# Machine-learning estimates for possibly hypothetical materials (not simulated directly)

monolayer MoSSe (Se side down)/ZrSiTe interface by ML-r2SCAN+rVV10 with HSE06 band edges (remark: this method failed a lab check) → electron barrier 1.3 eV
melt-quenched amorphous (Ta2O5)0.538(TiO2)0.369(HfO2)0.092 by ML-r2SCAN+rVV10 (remark: a learned potential made the glass) → Young's modulus 99 GPa
melt-quenched amorphous (Sc2O3)0.681(MgO)0.23(Ta2O5)0.088 by an ML model of a learned potential → density 4.4 g/cm³
F6 Nb1 Tl1 (R-3m) by ML-DFT (r2SCAN) → formation energy -3.1 eV per atom
Al4 Be1 Ni3 (R-3m) by ML-DFT (r2SCAN) → phonon-limited resistivity at 300 K 7 μΩ cm
melt-quenched amorphous Zr27As73 by ML-r2SCAN with HSE06's shift (remark: a learned potential made the glass; this method failed a lab check) → estimated Tauc gap 1.8 eV
Ba4 Nb2 O9 (P6_3/m), Ba self-interstitial (Ba_i), growth conditions most conducive to defect formation by ML-r2SCAN with HSE06 band edges (remark: further charges may be stable) → formation energy with Fermi level in mid gap 0.6 eV
In2 Ni1 O4 (P4_122), neutral missing O atom (v_O), O-rich growth conditions by ML-hybrid DFT (HSE06) → formation energy 3.7 eV
Ag1 P1 S1 (Pnma), F substituting for S (F_S) by ML-hybrid DFT (HSE06) (remark: further charges may be stable) → transition level above valence band (+1/0) 0.5 eV
Ni(100) (Fm-3m)/ZnWO4(010) (P2/c) by ML-r2SCAN+rVV10 with HSE06 band edges (remark: this method failed a lab check) → electron barrier 0.5 eV
melt-quenched amorphous (TiO2)0.784(Ta2O5)0.136(SiO2)0.08 by ML-r2SCAN+rVV10 (remark: a learned potential made the glass) → Young's modulus 106 GPa
Al10 Ga4 O17 (R-3m), neutral missing O atom (v_O), O-rich growth conditions by ML-DFT (r2SCAN) → formation energy 6.2 eV